- Ag2La4O (space group I4/mmm, tetragonal), (301) surface plane: ML-r²SCAN+rVV10 surface energy σ 1.04 J/m²
- Nd6Er2S5 (space group Pbca): ML-DFT-r2SCAN intrinsic resistivity at 300 K 128 μΩ cm
- half-Heusler BiHfRh: ML-DFT-r2SCAN static k value 24.3
- OSbSc4Sn (space group Cmcm, orthorhombic), (010) surface plane: ML-DFT-r2SCAN work function 3.13 eV
- SrAsSe (space group P-3), As vacancy: ML-DD-RSH-CAM (remark: further charges may be stable) acceptor level (0/-) above Ev 0.83 eV
- GaO (space group Amm2, orthorhombic), (001) surface plane: ML-DFT-r2SCAN surface energy σ 1.09 J/m²
- monoclinic SrNb2O6(010) on top of cubic PbSe(111): ML-r²SCAN+rVV10 with HSE06 band edges valence-band edge of the film above that of the substrate -3.78 eV
- Ag13Cu27 (space group P1, triclinic), (100) surface plane: ML-DFT-r2SCAN surface energy σ 1.31 J/m²